A fitted model's guesses for real and hypothetical materials (not first-principles results).

Task: estimate the ML-r²SCAN+U shifted to the HSE06 gap result for CoNiMg14O16 [P4/mmm, No. 123].
Answer: static index of refraction (electronic only) 1.73

Q: What does ML-r²SCAN+rVV10 shifted to the HSE06 gap give for C9H10ClNO [P-1]?
A: The static index of refraction (electronic only) is 1.78.

Task: estimate the ML-r²SCAN shifted to the HSE06 gap result for InHf2YCs2Se6 [P-1, No. 2].
Answer: static index of refraction (electronic only) 2.78

Task: estimate the ML-r²SCAN shifted to the HSE06 gap result for Ag3AsS4 [P-43n, No. 218].
Answer: static index of refraction (electronic only) 2.66

Q: What does ML-r²SCAN+rVV10 shifted to the HSE06 gap give for Tl2NaK3I6 [C2/m, No. 12]?
A: The static index of refraction (electronic only) is 1.95.

Q: What does ML-r²SCAN shifted to the HSE06 gap give for AgSbS2 [Cc, No. 9]?
A: The static index of refraction (electronic only) is 2.97.

Q: What does ML-r²SCAN+rVV10 shifted to the HSE06 gap give for Rb2AgNbSe4 [Fddd]?
A: The static index of refraction (electronic only) is 2.29.

Task: estimate the ML-r²SCAN+rVV10 shifted to the HSE06 gap result for V2Ge3H5N2Cl5O2 [P21, No. 4].
Answer: static index of refraction (electronic only) 1.90

Q: What does ML-r²SCAN+U shifted to the HSE06 gap give for Pb3Mn2Mg3Sr2O10 [P-1, No. 2]?
A: The static index of refraction (electronic only) is 2.27.

Q: What does ML-r²SCAN shifted to the HSE06 gap give for HgSrS2 [Pna21, No. 33]?
A: The static index of refraction (electronic only) is 2.31.

Task: estimate the ML-r²SCAN+rVV10 shifted to the HSE06 gap result for C8H6N6NiBe [C2/c].
Answer: static index of refraction (electronic only) 1.71

Q: What does ML-r²SCAN+rVV10 shifted to the HSE06 gap give for C10H17F3O5 [P-1, No. 2]?
A: The static index of refraction (electronic only) is 1.524.

Q: What does ML-r²SCAN+rVV10 shifted to the HSE06 gap give for CrSBr [P3m1, No. 156]?
A: The static index of refraction (electronic only) is 2.52.

Task: estimate the ML-r²SCAN+U shifted to the HSE06 gap result for VGa2CuO6 [R3, No. 146].
Answer: static index of refraction (electronic only) 2.63

Task: estimate the ML-r²SCAN+rVV10 shifted to the HSE06 gap result for Ge12H10FN3O [P21].
Answer: static index of refraction (electronic only) 2.42

Q: What does ML-r²SCAN+U shifted to the HSE06 gap give for Fe3V2Mg12O20 [I41/amd, No. 141]?
A: The static index of refraction (electronic only) is 1.89.

Task: estimate the ML-r²SCAN+rVV10 shifted to the HSE06 gap result for K2TlScCl6 [R3].
Answer: static index of refraction (electronic only) 1.74

Task: estimate the ML-r²SCAN shifted to the HSE06 gap result for Cu2O5Se [C2/c, No. 15].
Answer: static index of refraction (electronic only) 2.02

Task: estimate the ML-r²SCAN shifted to the HSE06 gap result for Ti8Hf4Ba8N2O29 [C2, No. 5].
Answer: static index of refraction (electronic only) 2.21

Task: estimate the ML-r²SCAN+rVV10 shifted to the HSE06 gap result for C14H15Br3O4 [P-1, No. 2].
Answer: static index of refraction (electronic only) 1.74

Task: estimate the ML-r²SCAN+rVV10 shifted to the HSE06 gap result for InNaSb4 [C2, No. 5].
Answer: static index of refraction (electronic only) 3.82

Task: estimate the ML-r²SCAN shifted to the HSE06 gap result for KNd(SO4)2·H2O [P21/c].
Answer: static index of refraction (electronic only) 1.61

Q: What does ML-r²SCAN shifted to the HSE06 gap with spin–orbit coupling give for ZnTlLiTe2 [C2/m, No. 12]?
A: The static index of refraction (electronic only) is 2.99.

Task: estimate the ML-r²SCAN shifted to the HSE06 gap result for ScInF6 [R-3, No. 148].
Answer: static index of refraction (electronic only) 1.438